This document contains no calculations or measurements, only machine-learned estimates of what each named method would give. Some random noise has been added.

Our ML-HSE estimate of the total binding energy for a dopant-vacancy complex of composition SeSV in diamond cubic Si (Fd-3m) (remark: all defects neutral) is 5.6 eV.
For a system consisting of a dopant-vacancy complex of composition B2V in diamond cubic Si (Fd-3m), the ML-HSE vacancy-dopant cluster binding energy (amount by which the neutral cluster lies below all its isolated neutral parts) is 1.6 eV.
The table lists the ML-HSE incremental interstitial binding energy for the complex formed when a single platinum interstitial joins the vacancy-dopant cluster CV in Ge (germanium) (remark: all defects neutral) as 4.37 eV.
Note on an interstitial Na atom complexed with a Hf atom occupying a Si lattice site (Na_i–Hf_Si) in zinc-blende Si0.5Ge0.5 (F-43m, long-range-ordered alloy): binding energy of the complex (> 0 is attractive) for neutral defects with ML-HSE is 1.1 eV.
Within the ML-HSE approximation, the binding energy (positive if they attract) (between neutral defects) for the O interstitial adjacent to substitutional Te in Ge takes the value 0.82 eV.
We report the ML-HSE total complex binding energy (summed formation energies of the neutral constituents minus that of the neutral cluster) for a vacancy decorated with three In and one Se on adjacent substitutional sites in diamond-cubic Ge as 5.3 eV.
According to ML-HSE, the capture energy (drop in energy on adding one neutral interstitial to the neutral cluster) for interstitial nickel bound to a vacant site bordered by one Bi in substitutional positions in diamond cubic silicon equals about 2.7 eV.
For silicon-site gallium neighboring germanium-site rhenium in zinc-blende SiGe (chemically ordered alloy), the E_bind (neutral pair from neutral constituents, energy cost of separating the pair) at the ML-HSE level of theory is 0.0 eV.
Checked the ML-HSE overall cluster binding energy (all species neutral, positive when more stable than the fully separated parts) for a vacant site bordered by two Te and one Al in substitutional positions in Ge and got about 5.3 eV.
Turning to substitutional H on the Ge site complexed with substitutional vanadium on the Ge site in zinc-blende Si0.5Ge0.5 (an ordered alloy), the ML-HSE binding energy (positive if they attract) (between neutral defects) amounts to 2.1 eV.
The table lists the ML-HSE Eb (energy cost of separating the pair) for neutral defects for Fe on Si's site next to interstitial Ta in diamond cubic Si (Fd-3m) as 2.6 eV.
For the pairing energy for neutral pair from neutral constituents (isolated defects minus complex) of a cadmium dopant on a silicon site next to an interstitial boron atom in zinc-blende Si0.5Ge0.5 (No. 216, alloy in an ordered configuration), ML-HSE yields 0.9 eV.
Result for beryllium on a lattice site adjacent to nickel on a lattice site in elemental silicon-I, ML-HSE level, binding energy (positive if they attract) (between neutral defects): 0.24 eV.
Result for a pair made of Si-site Hf and Au in an interstitial position in zinc blende SiGe (ordered mixed crystal), ML-HSE level, binding energy (positive if they attract) (between neutral defects): about 2.2 eV.
